Properties predicted by machine learning for materials that may not exist (not calculations)

1. monoclinic Ag2SiS3(001) with a trigonal Ti3O(0001) overlayer: ML-r²SCAN+rVV10 (remark: this method failed a lab check) work of separation per unit area 2.5 J m⁻²
2. cubic gallium arsenide (110) with a tetragonal tin(110) overlayer: ML-r²SCAN+rVV10 (remark: this method failed a lab check) work of separation per unit area 0.9 J m⁻²
3. I-42m Cu2CdSiTe4(110) on P3221 SiO2(10-11), fit 2: ML-r²SCAN+rVV10 (remark: this method failed a lab check) work of separation per unit area 1.4 J m⁻²
4. rhombohedral bismuth ferrite (11-20) with a cubic cadmium sulfide (110) overlayer: ML-r²SCAN+rVV10 (remark: this method failed a lab check) work of separation per unit area 1.1 J m⁻²
5. tetragonal VNi3(001) with a monoclinic SrBi2O4(100) overlayer, coincidence cell 3: ML-r²SCAN+rVV10 (remark: this method failed a lab check) work of separation per unit area 1.7 J m⁻²
6. cubic Mg3NF3(100) with a rhombohedral copper aluminum oxide (01-12) overlayer: ML-r²SCAN+rVV10 (remark: this method failed a lab check) work of separation per unit area 1.5 J m⁻²
7. tetragonal cadmium tin phosphide (110) with a cubic barium stannate (100) overlayer: ML-r²SCAN+rVV10 (remark: this method failed a lab check) work of separation per unit area 1.1 J m⁻²
8. trigonal germanium dioxide (10-10) with a cubic titanium nickel tin (110) overlayer: ML-r²SCAN+rVV10 (remark: this method failed a lab check) work of separation per unit area 2.9 J m⁻²
9. antifluorite lithium oxide (111) with a cubic lutetium monosulfide (100) overlayer: ML-r²SCAN+rVV10 (remark: this method failed a lab check) work of separation per unit area 0.4 J m⁻²
10. trigonal hafnium ditelluride (0001) with an orthorhombic molybdenum trioxide (100) overlayer: ML-r²SCAN+rVV10 (remark: this method failed a lab check) work of separation per unit area 0.3 J m⁻²
11. hexagonal niobium nitride (10-10) with a cubic potassium hexafluorosilicate (110) overlayer: ML-r²SCAN+rVV10 (remark: this method failed a lab check) work of separation per unit area 0.3 J m⁻²
12. rock-salt magnesium oxide (100) with a monoclinic strontium dialuminate (001) overlayer: ML-r²SCAN+rVV10 (remark: this method failed a lab check) work of separation per unit area 1.2 J m⁻²
13. fcc gold(110) with a hexagonal Hf5Al3N(10-10) overlayer: ML-r²SCAN+rVV10 (remark: this method failed a lab check) work of separation per unit area 3.7 J m⁻²
14. trirutile magnesium tantalate (100) with a tetragonal CuBSe2(110) overlayer: ML-r²SCAN+rVV10 (remark: this method failed a lab check) work of separation per unit area 0.6 J m⁻²
15. hexagonal chromium antimonide (10-10) with a rhombohedral yttrium oxyfluoride (0001) overlayer: ML-r²SCAN+rVV10 (remark: this method failed a lab check) work of separation per unit area 0.3 J m⁻²
16. defect chalcopyrite zinc aluminum telluride (100) with a tetragonal barium calcium tungstate (110) overlayer: ML-r²SCAN+rVV10 (remark: this method failed a lab check) work of separation per unit area 0.3 J m⁻²